Estimates, from a fitted model

For each compound: ML-estimated fundamental gap [eV]; ML-estimated optical dielectric constant
Hg5In2Zr3Se14: 1.47 8.5
CeHgRbSe3: 2.05 5.2
SnS3: 1.96 7.1
BeO0.97Se0.03: 8.41 2.97
Al0.89In0.11N (P6_3mc): 4.86 4.36
Na2As3HC3O3 (Pnma): 2.87 3.71
AlYSr2Te5: 1.57 6.8
AlYBa2Te5: 1.46 6.7
Al0.2In0.8N: 1.63 6.0
P1.5I0.5O3: 4.77 2.87
Zn3Sn2Na2S8: 2.76 4.64
Li0.8Na0.2MgVO4: 3.45 3.43
WLa6O12: 3.64 4.21
PdHg2Cs2Cl8: 2.53 3.24
Zn0.26Mg0.74Ga2Te4: 1.70 7.8
Cu2.1Zn0.1428Cd0.8772Ge0.77Si0.2Se4: 1.39 8.5
KNiPO3.6Se0.4 (Pnma): 3.22 2.93
YKSiS4: 3.63 4.55
KSb(VO4)2: 2.63 3.52
B0.93As1.07Se0.06: 1.48 9.8
Ni3Zr3As4: 0.39 25.6
Bi1.99Sb0.01Se3: 0.30 22.3
HgCs4Sb2Cl12: 2.82 3.60
Na0.6K0.4InSe2 (C2/c): 2.50 5.3